Learned estimates of DFT results for possibly hypothetical materials (not simulated directly)

ML-r2SCANh gives BaGa2Al2Se7 (Pmn21) a high-frequency dielectric constant of 5.46.

ML-HSE06, on the structure from r2SCAN+rVV10 gives Br8K2Th (C2/m) an ε_∞ (HSE06) of 3.14.

ML-DFT-r2SCAN gives distrontium titanate (I4/mmm) a high-frequency dielectric constant of 4.57.

ML-r2SCAN+U and HSE06 predicts that Dy2MnO6W (P21/c) has a high-frequency dielectric constant of 4.82.